Estimates for ideal, clean interfaces

orthorhombic Gd₃GaO₆(110) covered by orthorhombic Ti₃B₄(001) was studied in ML-predicted r2SCAN+rVV10 (remark: this method failed a lab check: work of separation), where its work of separation equals 1.74 J/m².